Wherever a method is named below, the value is a machine-learned estimate of what it would give, not a calculation or measurement. Some random noise has been added.

Going by ML-predicted HSE06, the interstitial binding energy (relative to the existing neutral cluster and a distant neutral interstitial, positive if bound) for the S_i defect bound to the vacancy-dopant cluster SnV in Ge should be 2.8 eV.
Within ML-predicted HSE06, the neutral-state binding energy for germanium containing the Ta_i defect and the Mn-on-Ge substitution as nearest neighbours comes to about 2.71 eV.
With exchange and correlation described by ML-predicted r2SCAN, the interface segregation energy (lowest-energy interface site minus semiconductor bulk site) for an extra Nb atom between lattice sites sitting between the Os film and the SiGe(001) surface (remark: an idealized interface) is -2.0 eV.
If you need the association energy (energy released on pairing, with all species neutral) for interstitial Al paired with O at a site normally held by Si at nearest-neighbour distance in Si (Fd-3m), ML-predicted HSE06 gives 3.74 eV.
The predicted defect-defect binding energy for one Au atom in an interstitial position and Ge on the Al sublattice in adjacent positions in the AlAs lattice (remark: all defects neutral), using ML-predicted HSE06, is about 0.9 eV.
When a single vanadium interstitial directly beside the Te-on-O substitution in litharge-type SnO is treated with ML-predicted HSE06, the association energy (energy released on pairing, with all species neutral) is about -0.83 eV.
If you need the binding energy (energy released when two neutral defects form a neutral pair) for the first-neighbour pair formed by Ge occupying one Ti site and interstitial Mo in TiO2 (I41/amd), ML-predicted HSE06 gives about 0.35 eV.
Turning to a layer of TiN(001) on a substrate of C-ended ζ-Fe2N-type W2C(110) with F impurities at 1.1e15 cm⁻² sandwiched between them (remark: not checked against measurements), the ML-predicted r2SCAN work of adhesion (energy per area to part the interface into relaxed surfaces, leaving the impurity where the energy is lower) amounts to 1.15 J/m2.
Next is one Nb atom in place of a host La atom paired with an extra Cl atom between lattice sites at nearest-neighbour distance in rhombohedral LaAlO3, where ML-predicted HSE06 puts the neutral-pair binding energy at 6.6 eV.
Modelling the Zn vacancy directly beside Sc at a site normally held by Zn in wurtzite ZnO (remark: all defects neutral) with ML-predicted HSE06, one finds that the defect-pair binding energy is 2.6 eV.
In ML-predicted r2SCAN, the interface segregation energy associated with one Sb atom in place of a host Ge atom at the interface that Ge(001) forms with YSb (remark: an idealized interface) is -1.37 eV.
The ML-predicted r2SCAN data give the work of adhesion (energy per area to part the interface into relaxed surfaces, leaving the impurity where the energy is lower) for the W(110)/anti-CdI2-type Ta2C(01-11) stack with a sheet density of 4.6e14 Ti atoms per cm² between the layers (remark: not checked against measurements) as 3.2 J/m².
When Sc2O3 (Ia-3) containing one Ti atom in place of a host Sc atom and one Y atom in place of a host Sc atom as nearest neighbours is treated with ML-predicted HSE06, the binding energy (neutral pair relative to its separate neutral parts, positive if bound) is 0.6 eV.
With exchange and correlation described by ML-predicted HSE06, the pair binding strength (energy by which the neutral pair lies below its separate neutral constituents) for a single H atom replacing O in the first coordination shell of Cu occupying one Sn site in rutile SnO2 is 1.7 eV.
